Formula & Space group & Functional & Result \\
\hline
Ba3MgZn2Fe8Pd4 & Pmm2 & ML-r2SCAN meta-GGA & intensity reflection coefficient at 633 nm 54.0 % \\
AgAlTeS & I212121 & ML-r2SCAN + SOC & conduction-band spin-splitting constant α 0.0853 eV Å \\